The accepted ML-estimated lattice constant of As1 Cu1 La1 O1 (P4/nmm) is 4.093 Å.
Cl5 F21 Gd2 (P41212); ML-estimated lattice constant a; 8.9 Å
Table 1. Selected properties of Im-3 EuIr4Sb11Sn. ML-estimated a lattice parameter: 5.641 Å